ML-r²SCAN predicts that Y5IrIn2 (Pbam) has an incompressibility of 63 GPa.